## rhombohedral C$_{2}$MgO$_{6}$Ra (R-3m)
ML-r2SCAN results
electronic permittivity: 2.76

## orthorhombic Br$_{2}$RuSb$_{4}$ (Pban)
ML-r²SCAN and r²SCAN+rVV10 results
electronic permittivity: 10.6